Within ML-r²SCAN+rVV10, Ru3Co3Si2 in R3m is found to have a cohesive energy of 5.84 eV/atom.
HfSnS in P4/nmm was studied in ML-r2SCAN meta-GGA, where its cohesive energy equals 5.07 eV/atom.
AgZnGaSe3 in Cm was studied in ML-r2SCAN meta-GGA, where its cohesive energy equals 3.08 eV/atom.
Within ML-r2SCAN meta-GGA, Li2VSbSe2 in C222 is found to have a cohesive energy of 3.51 eV/atom.
Cu3TiTe4 in P-43m was studied in ML-r2SCAN meta-GGA, where its cohesive energy equals 3.56 eV/atom.
KPb31Se32 in Pm-3m was studied in ML-r²SCAN+rVV10, where its cohesive energy equals 3.51 eV/atom.
NaTl2AsCl6 in R-3 was studied in ML-r²SCAN+rVV10, where its cohesive energy equals 2.92 eV/atom.
CuIrGe23O47 in P1 was studied in ML-r2SCAN meta-GGA, where its cohesive energy equals 4.87 eV/atom.